Ir4In2Co [Cm]
functional: ML-r2SCAN
resistivity–mean free path product along the best axis: 12.6 ×10⁻¹⁶ Ω m²

Ta$_{3}$Ti$_{4}$SnN$_{6}$ (tantalum titanium tin nitride) [Cmcm, orthorhombic]
functional: ML-r2SCAN
resistivity–mean free path product along the best axis: 9.9 ×10⁻¹⁶ Ω m²

ZnCuGe (zinc copper germanide) [P6$_{3}$/mmc, hexagonal]
functional: ML-r2SCAN
resistivity–mean free path product along the best axis: 8.4 ×10⁻¹⁶ Ω m²

SnPt$_{5}$Al intermetallic [P4/mmm, tetragonal]
functional: ML-r2SCAN
resistivity–mean free path product along the best axis: 14.2 ×10⁻¹⁶ Ω m²

Gd$_{3}$ZnAl$_{2}$ intermetallic [P4/mmm, tetragonal]
functional: ML-r2SCAN
resistivity–mean free path product along the best axis: 21.1 ×10⁻¹⁶ Ω m²

ScTa$_{2}$Sn intermetallic [Cmcm, orthorhombic]
functional: ML-r2SCAN
resistivity–mean free path product along the best axis: 12.1 ×10⁻¹⁶ Ω m²

MgNiSn intermetallic [Pnma, orthorhombic]
functional: ML-r2SCAN
resistivity–mean free path product along the best axis: 12.0 ×10⁻¹⁶ Ω m²

Hf$_{4}$RePd intermetallic [P4/mcc, tetragonal]
functional: ML-r2SCAN
resistivity–mean free path product along the best axis: 16.9 ×10⁻¹⁶ Ω m²

ordered In$_{0.75}$Al$_{0.25}$Rh$_{3}$ [P4/mmm, tetragonal]
functional: ML-r2SCAN
resistivity–mean free path product along the best axis: 8.5 ×10⁻¹⁶ Ω m²

MnAlAsPd9 [P1]
functional: ML-r2SCAN
resistivity–mean free path product along the best axis: 17.6 ×10⁻¹⁶ Ω m²

NiSnGe$_{8}$RhC$_{3}$ [P2/m, monoclinic]
functional: ML-r2SCAN
resistivity–mean free path product along the best axis: 23.6 ×10⁻¹⁶ Ω m²

Zn$_{16}$Ni$_{6}$Pd$_{3}$Pt$_{5}$Au$_{6}$ [Immm, orthorhombic]
functional: ML-r2SCAN
resistivity–mean free path product along the best axis: 10.5 ×10⁻¹⁶ Ω m²

Cl$_{2}$RhIr$_{2}$B$_{5}$ [Imm2, orthorhombic]
functional: ML-r2SCAN
resistivity–mean free path product along the best axis: 18.3 ×10⁻¹⁶ Ω m²

Ce$_{2}$Ru$_{3}$In intermetallic [P4/mmm, tetragonal]
functional: ML-r2SCAN
resistivity–mean free path product along the best axis: 16.5 ×10⁻¹⁶ Ω m²

LaPdPZn [R3m, rhombohedral]
functional: ML-r2SCAN
resistivity–mean free path product along the best axis: 36.5 ×10⁻¹⁶ Ω m²

ordered Ba$_{2}$Al$_{0.5}$In$_{0.5}$SiPt$_{3}$Au$_{3}$ [R$\bar{3}$m, rhombohedral]
functional: ML-r2SCAN
resistivity–mean free path product along the best axis: 18.9 ×10⁻¹⁶ Ω m²

Mn3V15Cr2Fe16 [Pmma]
functional: ML-r2SCAN
resistivity–mean free path product along the best axis: 10.7 ×10⁻¹⁶ Ω m²

AgSnTe$_{4}$ (silver tin telluride) [Cmcm, orthorhombic]
functional: ML-r2SCAN+rVV10
resistivity–mean free path product along the best axis: 16.0 ×10⁻¹⁶ Ω m²

Ba$_{2}$Au$_{4}$Ir$_{3}$Sb (barium gold iridium antimonide) [P$\bar{4}$m2, tetragonal]
functional: ML-r2SCAN
resistivity–mean free path product along the best axis: 17.1 ×10⁻¹⁶ Ω m²

Al2TiCo3 [Imma]
functional: ML-r2SCAN
resistivity–mean free path product along the best axis: 13.7 ×10⁻¹⁶ Ω m²

Ce$_{2}$Ir$_{15}$Al$_{2}$ intermetallic [R$\bar{3}$m, rhombohedral]
functional: ML-r2SCAN
resistivity–mean free path product along the best axis: 16.2 ×10⁻¹⁶ Ω m²

LaYNiPd intermetallic [Amm2, orthorhombic]
functional: ML-r2SCAN
resistivity–mean free path product along the best axis: 10.9 ×10⁻¹⁶ Ω m²

La$_{5}$CoGe$_{2}$ (lanthanum cobalt germanide) [Pbam, orthorhombic]
functional: ML-r2SCAN
resistivity–mean free path product along the best axis: 28.9 ×10⁻¹⁶ Ω m²

HfZr$_{2}$Sc$_{4}$AlCN [P4/nmm, tetragonal]
functional: ML-r2SCAN
resistivity–mean free path product along the best axis: 16.6 ×10⁻¹⁶ Ω m²

La$_{2}$AgAu$_{2}$ intermetallic [P4/mbm, tetragonal]
functional: ML-r2SCAN
resistivity–mean free path product along the best axis: 13.5 ×10⁻¹⁶ Ω m²

Tm$_{3}$Mn$_{3}$Ga$_{2}$Si (thulium manganese gallium silicide) [P$\bar{6}$2m, hexagonal]
functional: ML-r2SCAN
resistivity–mean free path product along the best axis: 20.3 ×10⁻¹⁶ Ω m²

MgZnNi2Sn2 [Pnma]
functional: ML-r2SCAN
resistivity–mean free path product along the best axis: 10.6 ×10⁻¹⁶ Ω m²

PrAg3Cu8 [P3m1]
functional: ML-r2SCAN
resistivity–mean free path product along the best axis: 15.8 ×10⁻¹⁶ Ω m²

YAu$_{3}$P$_{2}$ (yttrium gold phosphide) [P6$_{3}$/mmc, hexagonal]
functional: ML-r2SCAN
resistivity–mean free path product along the best axis: 43.1 ×10⁻¹⁶ Ω m²

MgCu$_{3}$Mo$_{2}$Rh$_{4}$Au [P1, triclinic]
functional: ML-r2SCAN
resistivity–mean free path product along the best axis: 14.5 ×10⁻¹⁶ Ω m²

Ti$_{4}$Rh$_{15}$In intermetallic [P4/mmm, tetragonal]
functional: ML-r2SCAN
resistivity–mean free path product along the best axis: 8.0 ×10⁻¹⁶ Ω m²

SrPt$_{2}$ZnGe$_{2}$ (strontium platinum zinc germanide) [P$\bar{3}$m1, trigonal]
functional: ML-r2SCAN
resistivity–mean free path product along the best axis: 9.5 ×10⁻¹⁶ Ω m²